Estimates, from a fitted model

The ML-estimated photoelectric work function of MnAs2In3Se2 lies near 4.64 electronvolts.